Crystal  Symmetry  Case  Theory  Remark  Ionization potential [eV]
Tb2Y2TePtSe6  P-1, no. 2  (001) facet, from the bulk band edges  ML-HSE06 hybrid DFT  4f levels left out  6.07